According to ML-r2SCAN+rVV10, Tl<sub>3</sub>CeLa<sub>2</sub>Si<sub>2</sub>S<sub>8</sub> [P2<sub>1</sub>/c, #14] has a mean lattice thermal conductivity with one isotope of each element at 300 K by the Boltzmann equation in r2SCAN of 0.59 W/(m K).
According to ML-r2SCAN, PbCs<sub>2</sub>P<sub>2</sub>O<sub>7</sub> [P4<sub>2</sub>/mnm, #136] (temperature: 300 K) has an isotopically pure lattice thermal conductivity of 0.76 W/(m K).
According to ML-r2SCAN+U, trigonal CaMgNiF6 [P-31c, No. 163] (at 300 K) has an isotopically pure lattice thermal conductivity of 7.0 W/(m K).
At the ML-r2SCAN level, Zr<sub>2</sub>SiO<sub>6</sub> [P2<sub>1</sub>/c, #14] (temperature: 300 K) shows an isotopically pure lattice thermal conductivity of 6.0 W/(m K).
At the ML-r2SCAN level, perovskite LuCeO<sub>3</sub> (temperature: 300 K) shows an isotopically pure lattice thermal conductivity of 2.79 W/(m K).
According to ML-r2SCAN+rVV10, InCd<sub>2</sub>AgS<sub>4</sub> [I-42m, #121] has a mean lattice thermal conductivity with one isotope of each element at 300 K by the Boltzmann equation in r2SCAN of 1.91 W/(m K).
At the ML-r2SCAN level, Ba<sub>5</sub>Sb<sub>2</sub>O<sub>2</sub> [P4/mmm, #123] (temperature: 300 K) shows an isotopically pure lattice thermal conductivity of 1.08 W/(m K).
According to ML-r2SCAN, RhScO<sub>3</sub> [Pnma, #62] (temperature: 300) has a mean lattice thermal conductivity with one isotope of each element at 300 K by the Boltzmann equation in r2SCAN of 4.9 W/(m K).